HfRh4Si2 (Pnma, no. 62) / ML-DFT (r2SCAN) / elastic constant (C66): 104.3 GPa